MgCuSbO6 in C2/c / ML-r²SCAN+U / T_Debye: 535 K
BaAl2Sb2O7 in I222 / ML-r2SCAN meta-GGA / T_Debye: 324 K
Ta2TiPdRh6 in Cmcm / ML-r2SCAN meta-GGA / T_Debye: 381 K
CaRh2In7 in C2/c / ML-r2SCAN meta-GGA / T_Debye: 239 K